Estimates for ideal, clean interfaces

1. B35 CoSn(20-21)/fcc Cu(100) interface: ML-estimated r2SCAN+rVV10 work of separation 2.77 J/m²
2. Au(111) on SrVO3(110) (cubic perovskite structure): ML-estimated r2SCAN+rVV10 (remark: this method has passed no lab check, and failed one on pairs that react) work of separation 0.79 J/m²
3. K(110) on HfO2(100) (polar orthorhombic hafnia structure): ML-estimated r2SCAN+rVV10 (remark: this method failed a lab check: a work of adhesion's change between two substrates) work of separation 0.82 J/m²
4. face-centered cubic Pt(100)/B3 BeTe(110) interface: ML-estimated r2SCAN+rVV10 (remark: this method failed a lab check: work of separation) work of separation 2.78 J/m²
5. Fm-3m NbN(100) on R-3m Tl2O(0001): ML-estimated r2SCAN+rVV10 (remark: this method failed a lab check: work of separation) work of separation 0.9 J/m²
6. cubic YPd3(100)/tetragonal Ni3P(110) interface: ML-estimated r2SCAN+rVV10 work of separation 2.94 J/m²
7. body-centered cubic W(100)/trigonal HfSe2(0001) interface: ML-estimated r2SCAN+rVV10 (remark: this method failed a lab check: work of separation) work of separation 1.78 J/m²
8. tetragonal FeNi(100)/cubic BAs(110) interface: ML-estimated r2SCAN+rVV10 (remark: this method failed a lab check: work of separation) work of separation 2.68 J/m²